Ba$_{\mathrm{i}}$ in ZnSiO$_{3}$ in C2/c (under the most favorable growth conditions for the defect) was studied in ML-r2SCAN with HSE06 band edges (remark: further charges may be stable), where its formation energy with Fermi level in mid gap equals 4.31 eV.
Within ML-r²SCAN, Dy2Mn3Co7 in P-6m2 is found to have a formation energy of -0.09 eV/atom.
Within ML-r2SCAN+rVV10, Ho$_{4}$Te$_{3}$Se$_{3}$ in P321 is found to have a bulk modulus of 46.6 GPa.
the amorphous SiO$_{2}$/Ti$_{3}$Si interface was studied in ML-r²SCAN (remark: a learned potential made the glass), where its unrelaxed work of separation equals 2.31 J/m².
Within ML-r2SCAN+rVV10, a NdS(100)/HfTe$_{2}$(0001) stack (remark: this method failed a lab check) is found to have a work of separation of 1.01 J/m².
Within ML-HSE06, the (12-2) surface of BaAgVO4 in P21/m (from the bulk band edges) is found to have an ionization potential of 6.99 eV.
an Ir(100)/MgF$_{2}$(100) stack was studied in ML-r2SCAN+rVV10 (remark: this method failed a lab check), where its work of separation equals 0.53 J/m².
Within ML-r²SCAN, NbPaIn$_{2}$O$_{8}$(001) in Cmmm is found to have a surface energy of 1.13 J/m2.
Within an ML model of a learned potential, amorphous Al86Ta14 oxide is found to have a density of 3.96 g/cm³.
the Tl(0001)/ML WSSe (S side down) contact was studied in ML-r2SCAN+rVV10, where its unrelaxed work of separation equals 0.45 J/m².
Au2Bi on Si(111), with segregated Al was studied in ML-r2SCAN with HSE06 band edges (remark: this method failed a lab check), where its electron barrier equals 0.72 eV.
Within ML-BEEF-vdW, on RPBE's structures, Sc$_{5}$As$_{2}$S(100) in Pnma is found to have an adsorption energy of S by BEEF-vdW of -3.82 eV.
Within ML-r2SCAN+rVV10, Sn(100) bonded to ReO$_{3}$(110) (remark: this method failed a lab check) is found to have a work of separation of 0.63 J/m².
Within ML-r2SCAN+D4, TcLi$_{2}$I$_{6}$(100) in P2$_{1}$/c is found to have an ionization potential of 6.34 eV.
Within ML-r²SCAN, Pd$_{17}$Fe$_{3}$Mn$_{3}$La$_{7}$ in P1 is found to have an estimated band gap of 0.00 eV.
Within ML-r²SCAN, GaInAlTe$_{3}$O in P-1 is found to have a shear modulus of 12.3 GPa.